Estimates for ideal, clean interfaces

- P42/mnm Ti2N(110) on Pm-3n Mo3Ge(111): surrogate r2SCAN+rVV10 work of separation 4.72 J/m²
- C15 HfMo2(110) grown on cubic Cu3NbS4(100): surrogate r2SCAN+rVV10 (remark: this method failed a lab check: work of separation) work of separation 2.85 J/m²
- Pb(111) on SnO2(101) (rutile structure): surrogate r2SCAN+rVV10 (remark: this method failed a lab check: a work of adhesion's change between two substrates) work of separation 1.01 J/m²
- cubic LaTe(100) grown on anti-Ruddlesden-Popper Ca4P2O(001): surrogate r2SCAN+rVV10 (remark: this method failed a lab check: work of separation) work of separation 1.2 J/m²
- cubic Ni3Ge(100) grown on tetragonal Cr5B3(001): surrogate r2SCAN+rVV10 work of separation 6.29 J/m²
- Pm-3m MgPd(111) on P63/mcm Ta5N6(0001): surrogate r2SCAN+rVV10 work of separation 2.65 J/m²
- LiCl(001) (rock salt structure)–Pt(111) interface: surrogate r2SCAN+rVV10 (remark: this method failed a lab check: a work of adhesion's change between two substrates) work of separation 0.57 J/m²
- Pm-3m NdZn(110) on I4/mcm CoSn2(110): surrogate r2SCAN+rVV10 work of separation 2.26 J/m²
- P63/mmc Tm(0001) on P6/mmm NbB2(0001): surrogate r2SCAN+rVV10 work of separation 4.65 J/m²
- P6/mmm AlB2(0001) on P63/mmc Sc2O2S(0001): surrogate r2SCAN+rVV10 (remark: this method failed a lab check: work of separation) work of separation 0.72 J/m²
- orthorhombic Nb3B4(001) grown on tetragonal BaTe2(101): surrogate r2SCAN+rVV10 (remark: this method failed a lab check: work of separation) work of separation 2.5 J/m²
- CaTiO3(100) (orthorhombic perovskite structure)–Sc(0001) interface: surrogate r2SCAN+rVV10 (remark: this method failed a lab check: a work of adhesion's change between two substrates) work of separation 2.67 J/m²